Q: What does ML-r2SCAN give for Zr₅Ge₃ (Pm)?
A: The bare Drude plasma energy is 2.64 eV.

Q: What does ML-r2SCAN give for Y₂PdPt₂ (C2/c)?
A: The bare Drude plasma energy is 3.19 eV.

Task: estimate the ML-r2SCAN result for CeRu₂Al₁₀ (Cmcm).
Answer: bare Drude plasma energy 1.70 eV

Task: estimate the ML-r2SCAN result for Ti₄NbIr (P4/mmm).
Answer: bare Drude plasma energy 4.05 eV

Task: estimate the ML-r2SCAN result for La₄In₂IrPt₇ (Pm-3m).
Answer: bare Drude plasma energy 3.75 eV

Task: estimate the ML-r2SCAN result for ZrPd₂Cu (Pmmn).
Answer: bare Drude plasma energy 4.70 eV

Task: estimate the ML-r2SCAN result for Ta₃GeB₂ (P2₁/c).
Answer: bare Drude plasma energy 3.82 eV

Task: estimate the ML-r2SCAN result for Ta8Zn2InAg5Bi2 (P4/mmm).
Answer: bare Drude plasma energy 3.79 eV

Task: estimate the ML-r2SCAN result for Y₃Ga₇Ag₂ (R-3m).
Answer: bare Drude plasma energy 3.92 eV

Q: What does ML-r2SCAN give for BaMg₉Pd₂ (I4₁/amd)?
A: The bare Drude plasma energy is 3.26 eV.

Q: What does ML-r2SCAN give for FeNb₅ (Cmmm)?
A: The bare Drude plasma energy is 5.54 eV.

Q: What does ML-r2SCAN give for YMoSi (P4/nmm)?
A: The bare Drude plasma energy is 3.76 eV.

Q: What does ML-r2SCAN give for Pd2GaAl3 (P-4m2)?
A: The bare Drude plasma energy is 7.79 eV.

Task: estimate the ML-r2SCAN result for Y₁₀Zn₃Fe₃Pd₁₅Au₃ (Cmmm).
Answer: bare Drude plasma energy 2.87 eV

Q: What does ML-r2SCAN give for Hf₂Al₄CuSi₂Pd₁₈ (I-4m2)?
A: The bare Drude plasma energy is 3.40 eV.

Q: What does ML-r2SCAN give for Ba₃Rh₂Al₇ (R-3m)?
A: The bare Drude plasma energy is 3.64 eV.